Provenance: each value below was estimated by a machine-learned model emulating the named method, and none was calculated or measured. Some random noise has been added.

ML-predicted DFT-HSE06 predicts the trap binding energy (last interstitial only, all species neutral, positive if trapped) for a vacancy whose nearest neighbours include two P in Ge with interstitial platinum attached to be 4.10 eV.
In the case of a single phosphorus atom replacing Si at the interface of SiGe(001) with an overlayer of Hf0.7Al0.3O1.59N0.18 (remark: an idealized interface; a learned potential made the glass), the bulk-to-interface transfer energy (dopant energy at the best interface site minus that in the semiconductor) from ML-predicted DFT-r2SCAN is about -0.8 eV.
For a system consisting of a substitutional Ni impurity at the Si site next to a vacant C site in 4H-SiC, the ML-predicted DFT-HSE06 pairing energy (neutral defects, positive = bound) is 4.0 eV.
With exchange and correlation described by ML-predicted DFT-HSE06, the binding energy Eb (neutral defects, positive = bound) for Hf on Ge's site next to interstitial vanadium in diamond-cubic Ge (Fd-3m) is 1.7 eV.
System: interstitial Mn next to interstitial Ni in zinc-blende SiGe (F-43m, an ordered alloy); functional: ML-predicted DFT-HSE06; binding energy (positive if they attract) (between neutral defects): 1.1 eV.
We consider the palladium(111)/tetragonal zirconia-type hafnium oxide (101) boundary decorated with boron impurities at 2.2e14 cm⁻² (remark: not checked against measurements), for which the ML-predicted DFT-r2SCAN film-substrate work of separation (including relaxation, with the impurity remaining on the surface where it is more stable) is 1.3 J m⁻².
Method: ML-predicted DFT-HSE06; property: binding energy (positive if they attract) (between neutral defects); structure: interstitial Cu next to interstitial Li in Si2N2O (Cmc21); value: 1.2 eV.
For a system consisting of Ru on Si's site next to interstitial Au in diamond cubic Si (Fd-3m), the ML-predicted DFT-HSE06 association energy (neutral pair from neutral constituents, positive if bound) is about 1.8 eV.
The interfacial segregation energy for the Fe_i defect at the cobalt/SiGe(110) interface (remark: an idealized interface), according to ML-predicted DFT-r2SCAN, is -2.7 eV.
Q: What is the ML-predicted DFT-HSE06 interstitial detachment energy (cost of moving the added interstitial far from the cluster, all species neutral) for one zinc atom in an interstitial position bound to a vacancy whose nearest neighbours include four Te in silicon? A: about 0.34 eV.
The ML-predicted DFT-r2SCAN value of the interfacial dopant segregation energy for the gadolinium monosilicide/germanium(001) interface with a single zirconium interstitial (remark: an idealized interface) is -4.62 eV.
Note on iron at an interstitial site at an interface site in the calcium/silicon(001) stack (remark: an idealized interface): interface segregation energy (referenced to the dopant inside the semiconductor, negative if the best interface site attracts it) with ML-predicted DFT-r2SCAN is -1.78 eV.
The value we adopt for the ML-predicted DFT-HSE06 complex binding energy for neutral pair from neutral constituents (positive if bound) of a nearest-neighbor Cl_{O}–Te_{O} pair in bromellite (beryllium oxide) is -1.04 eV.
